Properties predicted by machine learning for materials that may not exist (not calculations)

Calculations on the (010) surface of CuSeAsTe [Pmn21] with ML-r²SCAN yield a vacuum work function of 4.65 eV.
With an ML model of a dielectric-dependent hybrid + SOC, we obtain for the Pb0.5Ba0.5TiO3–NaSb0.75Ta0.25O3 heterointerface, coherently strained to (001)-oriented LaAlO3 (remark: this method failed a lab check) a conduction band offset (NaTa0.25Sb0.75O3 relative to Ba0.5Pb0.5TiO3) of 0.45 eV.